Predictions of a model fitted to DFT for materials that may not exist (not simulated directly)

ML-r2SCAN+rVV10 predicts that trigonal Ge3Se4 (P3) (at a temperature of 300 K) has a lattice thermal diffusivity αL of 0.94 mm²/s. ML-rev-vdW-DF2 predicts that tetragonal LaPtIn5 (P4/mmm) has a volumetric mass density of 8.92 g/cm3.